Machine-learning estimates, not calculations

trigonal IrGe₄(0001)/L12 TmIn₃(111) stack; ML-estimated r2SCAN+rVV10; work of separation: 2.22 J/m²
Pm-3m LaMg(100) on Pm-3m ScAl3(110); ML-estimated r2SCAN+rVV10; work of separation: 2.41 J/m²
CuZn(110) coating on calcium stannate (001) (orthorhombic perovskite structure); ML-estimated r2SCAN+rVV10 (remark: this method failed a lab check: a work of adhesion's change between two substrates); work of separation: 1.22 J/m²
rhombohedral molybdenum diboride (101̄1)/orthorhombic copper germanium telluride (121) stack; ML-estimated r2SCAN+rVV10; work of separation: 2.2 J/m²
hexagonal LaZn₅(101̄0)/orthorhombic hafnium pentatelluride (010) stack; ML-estimated r2SCAN+rVV10; work of separation: 1.31 J/m²
cubic Laves phase YPt₂(110)/hexagonal Nb₃Te₄(101̄0) stack; ML-estimated r2SCAN+rVV10; work of separation: 2.05 J/m²
hexagonal cobalt(101̄1)/hexagonal lanthanum(0001) stack; ML-estimated r2SCAN+rVV10; work of separation: 3.34 J/m²
barium(110) coating on hafnium germanate (001) (scheelite structure); ML-estimated r2SCAN+rVV10 (remark: this method failed a lab check: a work of adhesion's change between two substrates); work of separation: 2.53 J/m²
cubic titanium carbide (100)/hexagonal zinc(0001) stack; ML-estimated r2SCAN+rVV10; work of separation: 1.73 J/m²
hexagonal hafnium diboride (0001)/rhombohedral nickel chloride (0001) stack; ML-estimated r2SCAN+rVV10 (remark: this method failed a lab check: work of separation); work of separation: 0.57 J/m²
cubic cadmium selenide (111)A/hexagonal tungsten disulfide (0001) stack; ML-estimated r2SCAN+rVV10; work of separation: 0.27 J/m²
rhenium(0001) coating on alumina(100) (β-gallia structure); ML-estimated r2SCAN+rVV10 (remark: this method failed a lab check: a work of adhesion's change between two substrates); work of separation: 0.84 J/m²